Estimates, from a fitted model

Table. ML-estimated fundamental band gap [eV].
cubic Zn0.4Fe0.6O (Fm-3m, no. 225), 2.30
Dy0.002Y0.998PO4, 8.56
cubic CsTi1.2W0.8O6 (Fd-3m, no. 227), 3.12
Fe0.92Cr2Se0.01S3.99, 0.98
Cu3Na0.8Ag0.2Sn2O6, 2.20
SnSiTe3, 0.73
monoclinic O3H0.8Na1.2 (P21, no. 4), 2.78
tetragonal AgZn2InSe4 (I-42m, no. 121), 1.42
Ba3Cl2O4, 3.86
NaSmAs2S6, 2.04
Ti0.95Si0.05O2, 3.28
CaNaAs, 1.45
MnN2Sn, 1.32
F0.4As7.6S8.1, 2.31
Mn3Be2Zn3Cu6Se14, 1.67
Nd3MnInS7, 1.91
Be3Al2Ge6O18, 6.54
CuInSe1.79S0.21, 0.98
Cr10Cd2Hg3S20, 1.40
monoclinic Ag0.2Cu1.73Zn0.98Si1.03Se4 (Pc, no. 7), 2.22
Cu2.09Zn1.06Si0.874Hf0.076Se4, 2.20
ErAg0.85Ba0.15Se2, 1.80
CsSn2Cl0.6Br4.4, 3.26
Tl2Si(AsS3)2, 2.10